Predictions of a model fitted to DFT for real and hypothetical materials (not simulated directly).

Task: estimate the ML-r2SCAN+rVV10 result for Sr2La2V3In2O2 in Pm.
Answer: CIELAB lightness L* 74.1

Q: What does ML-DFT (r2SCAN) give for FeSi5Cu2 in I4/mmm?
A: The CIELAB lightness L* is 80.5.

Q: What does ML-DFT (r2SCAN) give for YCaZn2 in Amm2?
A: The CIELAB lightness L* is 81.2.

Task: estimate the ML-DFT (r2SCAN) result for Dy5Ru3Ga2 in I213.
Answer: CIELAB lightness L* 78.3